Ba0.5Ca0.5Zr0.75Sn0.25O3/PbZr0.25Ti0.75O3 on SrTiO3(001) by an ML model of a dielectric-dependent hybrid + spin-orbit coupling (remark: this method failed a lab check) => conduction-band edge of the second layer above that of the first layer -2.11 eV
FeP4Si2 (space group No. 58) by ML-r2SCAN+rVV10 => estimated band-gap energy 0.78 eV
Ge2MnPd3 (space group No. 26) by ML-r2SCAN => estimated band-gap energy 0.00 eV
NaS4SiSr4 (space group No. 68), Li in an interstitial position by ML-DD-RSH-CAM (remark: further charges may be stable) => (+/0) donor level above the valence band 2.25 eV
crystalline PdWC2 gate on Al2O3, with 2 interfacial O atoms per nm² by ML-r2SCAN (remark: a learned potential made the glass; this method failed a lab check) => gate electrode EWF 4.99 eV
Ti8Ge2Sb (space group C2/m) by ML-r2SCAN => room-temperature resistivity 166 uOhm cm
Al4La2PdSb3 (space group No. 115) by ML-r2SCAN => estimated band-gap energy 0.00 eV
bilayer VAgP2S6 by ML-r2SCAN+rVV10 (remark: this method failed a lab check) => ideal work of separation 0.249 J/m2
PbZrO3/AgTaO3 interface grown on GdLuO3(001) by an ML model of a dielectric-dependent hybrid + spin-orbit coupling (remark: this method failed a lab check) => valence-band edge of the first layer above that of the second layer 0.26 eV
Lu6Ti3S10O5 (space group C2/m), temperature: 300 by ML-r2SCAN => average lattice thermal conductivity κL at 300 K without isotope scattering (Boltzmann transport equation, r2SCAN) 3.18 W/(m·K)
Na19Pb81 glass by ML-r2SCAN+rVV10 (remark: a learned potential made the glass) => material density 7.37 g/cm³
AgLa3O5 (space group No. 19) by ML-r2SCAN => ε_elec from r2SCAN 4.67
As4Ba3Sn2 (space group No. 15) by ML-r2SCAN+rVV10 => hole effective mass 0.83 m_0
As3LuZr2(0001) slab (space group No. 164) by ML-r2SCAN => surface energy 1.83 J/m2
film of Gd3Si5 on H-terminated diamond(110) by ML-r2SCAN with HSE06 band edges (remark: this method failed a lab check; 4f levels left out) => Schottky barrier Φn 4.30 eV
W (space group No. 229), dilute Ni impurity by ML-r2SCAN => heat of solution ΔH_sol from the pure element 1.28 eV
FrMgPO4·H2O (space group No. 31) by ML-HSE06 => estimated band-gap energy 6.31 eV
Cu2Ho2Sn (space group No. 65) by ML-r2SCAN => orientation-averaged linear expansion coefficient α(300 K) 14.0 10⁻⁶/K
AlSeTe2(100) slab (space group No. 11) by ML-r2SCAN+rVV10 => surface energy 0.17 J/m2
Sr3La21TiIn7Cu4 (space group Immm) by ML-r2SCAN => Drude plasma frequency 1.38 eV
As4Au7Ba2La3Sb3 (space group No. 12), interchange of one Au atom and one La atom, charge: 0 by ML-r2SCAN => site-exchange energy for two neighboring atoms 2.75 eV
InGaZnO4(11-20) contacted by NdZn(110) by ML-r2SCAN+rVV10 with HSE06 band edges (remark: this method failed a lab check; 4f levels left out) => Schottky barrier Φn -0.18 eV
Cs14O8PdSr2Y (space group No. 129) by ML-r2SCAN => estimated band-gap energy 0.00 eV
SiC2N4(110) on a ZrCoBi(100) substrate by ML-r2SCAN+rVV10 with HSE06 band edges => valence-band edge of the film above that of the substrate -2.16 eV
amorphous Al59Si24Sr17 oxide by ML-r2SCAN (remark: a learned potential made the glass) => estimated gap with tail states 4.24 eV
Nb5Sb2Si(001) slab (space group No. 62) by ML-r2SCAN => work function φ 4.07 eV
Cu(111) on LiYF4(112) (scheelite structure) by ML-r2SCAN+rVV10 (remark: this method failed a lab check) => work of separation W_sep 0.44 J/m2
F-43m AlP(100) on Pnna GeAsSe(001) by ML-r2SCAN+rVV10 with HSE06 band edges => valence-band edge of the film above that of the substrate 0.62 eV
Fe12P7Sc2 (space group No. 25) by ML-r2SCAN => Drude plasma frequency 1.21 eV
TbZn(110)/WSe2(0001) interface by ML-r2SCAN+rVV10 (remark: this method failed a lab check) => work of separation W_sep 0.86 J/m2
K4U3IO12 (space group Im-3m) by ML-r2SCAN+U => ΔHf -2.69 eV atom⁻¹
GaP0.0625Sb0.9375/AlAs0.5Sb0.5 on InAs(110) by ML-HSE06 + spin-orbit coupling (remark: this method failed a lab check) => valence-band edge of the first layer above that of the second layer 0.63 eV